Estimates for ideal, clean interfaces

Compound; Method; Work of interfacial separation [J m-2]
P63/m AcCl3(10-10) on R-3m RbTmO2(10-14); estimated r2SCAN+rVV10; 0.6
Pbcn Rh2S3(100) on F-43m AlSb(110); estimated r2SCAN+rVV10; 1.1